Estimates for ideal, clean interfaces

Formula  Theory  Remark  Work of separation [J/m²]
WC (10-11)/Cu<sub>3</sub>Sn (001) interface  ML-r2SCAN+rVV10  -  2.88
Fm-3m Al(100) on R-3m HgIn(11-20)  ML-r2SCAN+rVV10  -  1.36
P6/mmm SrPd5(0001) on P63/mmc BaNiO3(10-10)  ML-r2SCAN+rVV10  this method failed a lab check: work of separation  1.12
WS<sub>2</sub> (0001)/InSe (0001) [P6<sub>3</sub>/mmc] interface  ML-r2SCAN+rVV10  -  0.28
V<sub>2</sub>C (111)/TaN (10-10) [P-6m2] interface  ML-r2SCAN+rVV10  -  3.51
anti-CdI2-structured Ta<sub>2</sub>C (01−12) with an Y (0001) overlayer  ML-r2SCAN+rVV10  this method has passed no lab check, and failed one on pairs that react  3.31
Fm-3m Cu(110) on Pm-3m YPd3(110)  ML-r2SCAN+rVV10  -  3.27
TiC (100)/TaN (10-11) [P-6m2] interface  ML-r2SCAN+rVV10  -  3.6
MnPt (001)/CoPt (001) interface  ML-r2SCAN+rVV10  -  4.61
NdAlO<sub>3</sub> (11-20)/YAlO<sub>3</sub> (100) interface  ML-r2SCAN+rVV10  -  3.14
Fm-3m Ac(111) on Im-3m Cr(110)  ML-r2SCAN+rVV10  -  2.43
Aem2 Ta3S2(010) on I4/m Nb5Te4(110)  ML-r2SCAN+rVV10  -  0.63
P63/mmc Ti2InN(0001) on Cmcm SnSe(010)  ML-r2SCAN+rVV10  this method failed a lab check: work of separation  2.93
Nb (100)/SrTiO<sub>3</sub> (110) interface  ML-r2SCAN+rVV10  this method failed a lab check: work of separation  2.35
P4/mmm CoPt(001) on I-42m Ag2ZnSnS4(001)  ML-r2SCAN+rVV10  this method failed a lab check: work of separation  2.75
rutile-structured ZnF<sub>2</sub> (110) with a Cu (001) overlayer  ML-r2SCAN+rVV10  this method failed a lab check: a work of adhesion's change between two substrates  0.74